Q: What does ML-r²SCAN give for the Nb1 Zr8 (201̄) surface [C2/m]?
A: The surface formation energy is 1.69 J/m^2.

Q: What does ML-r²SCAN give for the Al1 H1 La1 (113) surface [P4/nmm]?
A: The surface formation energy is 0.90 J/m^2.

Task: estimate the ML-r2SCAN+rVV10 result for the F1 Hf1 N1 (0001) surface [R3̄m].
Answer: surface formation energy 0.43 J/m^2

Task: estimate the ML-r²SCAN result for the (201) surface of Rb2As2PdF11 [P4/nmm].
Answer: surface formation energy 0.11 J/m^2